| crystal | method | shortest distance across [Å] |
|---|---|---|
| P213 ZrOS(100) on Pbam Bi2Al4O9(010) | ML-r²SCAN+rVV10 | 2.03 |
| P63/mmc Ru(10-11) on P63mc CdS(10-10) | ML-r²SCAN+rVV10 | 2.31 |
| R-3m PdCoO2(01-15) on P42/mnm SnO2(110) | ML-r²SCAN+rVV10 | 1.88 |
| Fm-3m PtSn2(111) on Pm-3m ThRh3(111), fit 2 | ML-r²SCAN+rVV10 | 2.62 |
| Co2FeAl(100) (Fm-3m) with a TiSe2(0001) (P-3m1) overlayer | ML-r²SCAN+rVV10 | 2.32 |
| P42/m La2Pd2O5(110) on R-3c Al2O3(01-12) | ML-r²SCAN+rVV10 | 1.88 |
| Nb2O5(001) (C2/c) with an AlB2(10-12) (P6/mmm) overlayer, lattice match 3 | ML-r²SCAN+rVV10 | 1.61 |
| CaF2(111) (Fm-3m) with a PbI2(0001) (P6_3mc) overlayer | ML-r²SCAN+rVV10 | 3.34 |
| Sm2O2S(0001) (P-3m1) with a PbClF(001) (P4/nmm) overlayer | ML-r²SCAN+rVV10 | 2.58 |
| Pnma SrGd2O4(001) on Pa-3 MgTe2(110) | ML-r²SCAN+rVV10 | 1.97 |
| Ba2OTe(001) (P4/nmm) with a Ta(110) (Im-3m) overlayer | ML-r²SCAN+rVV10 | 2.93 |
| TaO2(100) (P4_2/mnm) with a Co2FeAl(111) (Fm-3m) overlayer | ML-r²SCAN+rVV10 | 1.83 |
| Pd(100) (Fm-3m) with a ThSe(100) (Fm-3m) overlayer | ML-r²SCAN+rVV10 | 2.60 |
| NdCuS2(001) (P2_1/c) with a NbN(10-10) (P-6m2) overlayer | ML-r²SCAN+rVV10 | 2.20 |
| Cu(100) (Fm-3m) with an InSb(111)A (F-43m) overlayer | ML-r²SCAN+rVV10 | 2.52 |
| OsSb2(010) (Pnnm) with a GeSb2Te4(0001) (R-3m) overlayer | ML-r²SCAN+rVV10 | 2.97 |
| PtGeSe(010) (Pca2_1) with a Cu2ZnSnSe4(100) (I-4) overlayer | ML-r²SCAN+rVV10 | 2.40 |
| Pm-3m RuAl(110) on P63/mmc LiNbO2(0001) | ML-r²SCAN+rVV10 | 2.58 |
| Ba3MgNb2O9(01-11) (P-3m1) with a SrIn2P2(0001) (P6_3/mmc) overlayer | ML-r²SCAN+rVV10 | 2.15 |
| LiPb(11-20) (R-3m) with an As2O5(110) (P2_12_12_1) overlayer | ML-r²SCAN+rVV10 | 1.82 |
| P42/nmc HfO2(101) on P6/mmm Li3N(10-10) | ML-r²SCAN+rVV10 | 1.80 |
| ZnP2(001) (P4_32_12) with a LuMg(110) (Pm-3m) overlayer | ML-r²SCAN+rVV10 | 2.57 |
| P-31m Li2ZrF6(10-10) on F-43m BN(110) | ML-r²SCAN+rVV10 | 1.64 |
| GaAs(100) (F-43m) with a Hf(10-11) (P6_3/mmc) overlayer | ML-r²SCAN+rVV10 | 2.63 |